Task: estimate the ML-r²SCAN result for tetragonal Si14SnTe (P4/mmm, No. 123).
Answer: resistivity times mean free path 42.1 ×10⁻¹⁶ Ω m²

Task: estimate the ML-r²SCAN result for tetragonal Mn14Zn5FeC2N3 (P4/mmm, No. 123).
Answer: resistivity times mean free path 26.7 ×10⁻¹⁶ Ω m²

Q: What does ML-r²SCAN give for triclinic La16MgCu2Ag2F (P-1, No. 2)?
A: The resistivity times mean free path is 31.5 ×10⁻¹⁶ Ω m².

Q: What does ML-r²SCAN give for tetragonal VSnZnAl (P4mm, No. 99)?
A: The resistivity times mean free path is 29.0 ×10⁻¹⁶ Ω m².

Q: What does ML-r²SCAN give for GaHf6Se3 (P21/m)?
A: The resistivity times mean free path is 33.1 ×10⁻¹⁶ Ω m².

Q: What does ML-r²SCAN give for monoclinic Ba3Sc10Ga4Cu2Ag (C2, No. 5)?
A: The resistivity times mean free path is 44.5 ×10⁻¹⁶ Ω m².

Task: estimate the ML-r2SCAN+rVV10 result for tetragonal VBi12Rh6Pb6 (I41/a, No. 88).
Answer: resistivity times mean free path 37.2 ×10⁻¹⁶ Ω m²

Q: What does ML-r2SCAN+rVV10 give for NbPTe3Se (P1)?
A: The resistivity times mean free path is 75 ×10⁻¹⁶ Ω m².

Q: What does ML-r²SCAN give for cubic ScHfCuRu (F-43m, No. 216)?
A: The resistivity times mean free path is 11.4 ×10⁻¹⁶ Ω m².

Q: What does ML-r²SCAN give for orthorhombic Sc4RuTc2 (Pbam, No. 55)?
A: The resistivity times mean free path is 16.0 ×10⁻¹⁶ Ω m².

Task: estimate the ML-r²SCAN result for CaInGa2 (Pnma).
Answer: resistivity times mean free path 24.5 ×10⁻¹⁶ Ω m²

Task: estimate the ML-r²SCAN result for Fe3Ge (Imm2).
Answer: resistivity times mean free path 10.7 ×10⁻¹⁶ Ω m²

Q: What does ML-r²SCAN give for orthorhombic Ni6FePt5 (Ibam, No. 72)?
A: The resistivity times mean free path is 9.7 ×10⁻¹⁶ Ω m².

Q: What does ML-r²SCAN give for hexagonal CaHf2Cd2Ge2Ir2Rh2 (P-62m, No. 189)?
A: The resistivity times mean free path is 19.6 ×10⁻¹⁶ Ω m².

Task: estimate the ML-r²SCAN result for monoclinic Zr2CoNi (P21/m, No. 11).
Answer: resistivity times mean free path 16.2 ×10⁻¹⁶ Ω m²

Q: What does ML-r²SCAN give for hexagonal Ba2CaGe6 (P6/mmm, No. 191)?
A: The resistivity times mean free path is 17.2 ×10⁻¹⁶ Ω m².